Surrogate-model predictions

At the ML-predicted r2SCAN+rVV10 level, P-1 CaGe2O5(10-1) on I4/mmm Sr2ZnN2(001) shows a W$_{sep}$ of 0.89 J m⁻².
At the ML-predicted r2SCAN+rVV10 level, Fm-3m ThSe(100) grown on Fm-3m VN(100) shows a W$_{sep}$ of 1.72 J m⁻².
At the ML-predicted r2SCAN+rVV10 level, Pm-3m LiTl(111) grown on I4$_1$md NbP(001) shows a W$_{sep}$ of 2.41 J m⁻².
According to ML-predicted r2SCAN+rVV10, F-43m BeTe(100) on Fm-3m LiF(100) has a W$_{sep}$ of 0.71 J m⁻².
According to ML-predicted r2SCAN+rVV10, P4$_2$/mnm TaO$_2$(101) grown on R-3 NaBiO$_3$(0001) (remark: this method failed a lab check: work of separation) has a W$_{sep}$ of 5.15 J m⁻².
According to ML-predicted r2SCAN+rVV10, Pm-3m HoTl(110) grown on Fm-3m Au(110) has a W$_{sep}$ of 2.85 J m⁻².
At the ML-predicted r2SCAN+rVV10 level, P42/mnm IrO2(100) on Pm-3m ThRh3(100) shows a W$_{sep}$ of 3.4 J m⁻².
According to ML-predicted r2SCAN+rVV10, P6$_3$/mmc Mg(0001) grown on I4mm Pb$_2$ZrTiO$_6$(100) [perovskite (110)] (remark: this method failed a lab check: work of separation) has a W$_{sep}$ of 1.8 J m⁻².
At the ML-predicted r2SCAN+rVV10 level, P6/mmm VB$_2$(10-11) grown on Pnma Ni$_2$Ge(101) shows a W$_{sep}$ of 3.18 J m⁻².
According to ML-predicted r2SCAN+rVV10, Fm-3m PaN(100) grown on I-42d CuBS$_2$(101) (remark: this method failed a lab check: work of separation) has a W$_{sep}$ of 1.72 J m⁻².
According to ML-predicted r2SCAN+rVV10, Cu(001)/zabuyelite-structured Li$_2$CO$_3$(001) (remark: this method failed a lab check: a work of adhesion's change between two substrates) has a W$_{sep}$ of 0.48 J m⁻².
At the ML-predicted r2SCAN+rVV10 level, Pm-3m MgPd(100) grown on Fm-3m TiC(100) shows a W$_{sep}$ of 3.1 J m⁻².
At the ML-predicted r2SCAN+rVV10 level, P6$_4$22 TaSi$_2$(10-10) grown on P6$_2$22 TaGe$_2$(10-10) shows a W$_{sep}$ of 3.96 J m⁻².
According to ML-predicted r2SCAN+rVV10, P4/mmm FePt(101) on P-62m Pd2Si(11-21) has a W$_{sep}$ of 3.46 J m⁻².
At the ML-predicted r2SCAN+rVV10 level, P21/m MoTe2(001) on R-3m ScAlCO(01-12) (remark: this method failed a lab check: work of separation) shows a W$_{sep}$ of 0.52 J m⁻².
According to ML-predicted r2SCAN+rVV10, P6/mmm YGa$_2$(0001) grown on Fd-3m ZrW$_2$(111) has a W$_{sep}$ of 4.04 J m⁻².
At the ML-predicted r2SCAN+rVV10 level, R-3m Bi$_4$Se$_3$(0001) grown on Fm-3m Al(111) shows a W$_{sep}$ of 0.65 J m⁻².
At the ML-predicted r2SCAN+rVV10 level, P6/mmm TiB$_2$(10-11) grown on P6$_3$/mmc InGaO$_3$(0001) (remark: this method failed a lab check: work of separation) shows a W$_{sep}$ of 2.06 J m⁻².
At the ML-predicted r2SCAN+rVV10 level, I4/mmm BaO$_2$(001) grown on I-4 ZnGa$_2$S$_4$(100) shows a W$_{sep}$ of 0.31 J m⁻².
According to ML-predicted r2SCAN+rVV10, P-43m Cu$_3$TaTe$_4$(110) grown on I-42d CuAlTe$_2$(110) has a W$_{sep}$ of 0.57 J m⁻².
According to ML-predicted r2SCAN+rVV10, Cmcm TaB(001) on Pm-3m YAg(110) has a W$_{sep}$ of 3.04 J m⁻².
According to ML-predicted r2SCAN+rVV10, Hf(0001)/rock salt-structured HfN(110) (remark: this method has passed no lab check, and failed one on pairs that react) has a W$_{sep}$ of 3.76 J m⁻².
According to ML-predicted r2SCAN+rVV10, Fm-3m Pd(110) grown on R-3m NaYS$_2$(0001) (remark: this method failed a lab check: work of separation) has a W$_{sep}$ of 0.98 J m⁻².
At the ML-predicted r2SCAN+rVV10 level, P-6m2 TaN(10-10) grown on P6$_3$/mmc InSe(0001) (remark: this method failed a lab check: work of separation) shows a W$_{sep}$ of 0.3 J m⁻².